Surrogate-model predictions

Formula  Space group  Case  Method  Remark  Result
polar orthorhombic HfO2  Pca21, orthorhombic  Ag-on-Hf substitution next to a N-on-O substitution (Ag_Hf–N_O)  estimated HSE06 hybrid DFT  shallow levels aren't counted  charge-state transition level (+/2+) referenced to the VBM 1.62 eV
wurtzite AlN  P63mc, hexagonal  Be-on-Al substitution next to a Sn-on-Al substitution (Be_Al–Sn_Al)  surrogate HSE06 hybrid DFT  shallow levels aren't counted  charge-state transition level (0/+) referenced to the VBM 0.46 eV
Si  Fd-3m, cubic  diffusion of interstitial In, diamond-cubic, q=0  ML-r2SCAN meta-GGA  -  migration barrier 1.13 eV
3C-SiC  F-43m  N on C's site next to Te on C's site  ML-estimated HSE06 hybrid DFT  -  binding energy (Fermi level at the conduction band minimum, > 0 is attractive) 0.01 eV